Machine-learning estimates, not calculations

* monoclinic zirconia, complex formed by nitrogen incorporated on the oxygen sublattice and beryllium incorporated on the zirconium sublattice (NO–BeZr): ML-predicted HSE06 hybrid DFT (remark: shallow levels aren't counted) double donor level (+/2+) above Ev 2.17 eV
* monoclinic HfO2 (space group P21/c), Ba on Hf's site next to Mo on Hf's site: ML-estimated HSE06 hybrid DFT (remark: shallow levels aren't counted) double acceptor level (2-/-) above Ev 3.77 eV
* 3C-silicon carbide, complex formed by the beryllium interstitial and fluorine incorporated on the silicon sublattice (Beᵢ–F_{Si}): ML-HSE06 hybrid DFT (remark: shallow levels aren't counted) triple donor level (2+/3+) above Ev 0.2 eV
* quartz (silica) (space group P3₂21), complex formed by strontium incorporated on the silicon sublattice and boron incorporated on the silicon sublattice (SrSi–BSi): ML-HSE06 hybrid DFT (remark: shallow levels aren't counted) donor level (0/+) above Ev 1.17 eV